Values estimated by a neural network for possibly hypothetical materials:

ML-r2SCAN meta-GGA predicts that the TaPt$_2$/Cd$_2$SeTe(110) interface has an interface energy of 1.19 J/m^2.
ML-r2SCAN+rVV10 with HSE06 band edges predicts that Ho on Cd's site in Mg2CdSe3 (space group Cc) (in the growth that favours it most) (remark: further charges may be stable) has a formation energy for E$_F$ in the middle of the band gap of 0.68 eV.